Estimates for ideal, clean interfaces

compound & theory & remark & result \\
\hline
P6/mmm VB2(10-12) on P42/mnm GeO2(100) & surrogate r2SCAN+rVV10 & this method failed a lab check: work of separation & ideal work of separation (W$_{sep}$) 1.92 J/m^2 \\
Bi(0001) bonded to MoN(0001) (δ-MoN structure) & surrogate r2SCAN+rVV10 & this method has passed no lab check, and failed one on pairs that react & separation work 0.78 J/m^2 \\
P4/nmm AgLaOS(102)/I4/mmm Sr$_2$TiO$_4$(001) interface & surrogate r2SCAN+rVV10 & - & ideal work of separation (W$_{sep}$) 1.01 J/m^2 \\
R$\bar{3}$m PdCoO$_2$(01$\bar{1}$5)/R$\bar{3}$ ZnPtF$_6$(01$\bar{1}$2) interface & surrogate r2SCAN+rVV10 & this method failed a lab check: work of separation & ideal work of separation (W$_{sep}$) 1.25 J/m^2 \\